Estimates for ideal, clean interfaces

Ir(111) on ThO2(111) (fluorite structure) was studied in ML-predicted r2SCAN+rVV10 (remark: this method failed a lab check: a work of adhesion's change between two substrates), where its separation work equals 1.31 J m-2.
Within ML-predicted r2SCAN+rVV10, BaGeO$_{3}$ (001) [P2$_{1}$2$_{1}$2$_{1}$] covered by HfH$_{2}$ (101) [I4/mmm] (remark: this method failed a lab check: work of separation) is found to have an ideal work of separation (W$_{sep}$) of 0.95 J m-2.